crystal & space group & functional & imaginary dielectric function ε$_2$ (interband only) at 2 eV \\
\hline
PtMg$_3$Si & C2/m, No. 12 & ML-r2SCAN & 17.3 \\